Estimates, from a fitted model

For each compound: ML-estimated static dielectric constant; ML-estimated melting temperature [K]
Ge₀.₈₈₇Y₀.₁₁₃S₁.₉₄₃ [#225]: 9.5, 1100
YGdS₃ [#62]: 20.1, 1800
CaMnSi₃O₉: 7.9, 1600
WBiYO₆: 35.6, 1600
In3Ga3IrF22: 5.9, 930
YbZn0.15Co0.85O2.968: 21.7, 1900
AlRbSiO₄: 6.1, 1600
Bi₂Te₂PbO₈: 28.8, 1100